# ML estimates

Calculations on Zn₁₅Nb₄Ta₈ (I4/m, #87) with ML-r²SCAN, quasi-harmonic to first order yield a r2SCAN-calculated average linear thermal expansivity at T = 300 K of 9 ppm/°C. Calculations on Cd2InSbTe2 (Imm2) with ML-r²SCAN+rVV10 yield a modulus of elasticity in shear of 16 GPa.